Properties predicted by machine learning for known or invented materials (not calculations)

We ran ML-r2SCAN with HSE06's shift on amorphous Hf93Mg7 oxide (remark: a learned potential made the glass; this method failed a lab check) and found that its predicted Tauc gap is 5.50 eV.

When the Fe_Si–Si_Fe double antisite in Fe₁₀Si (C2/m, no. 12) (charge: 0) is calculated with ML-DFT-r2SCAN, the energy to exchange two nearby atoms is -0.12 eV.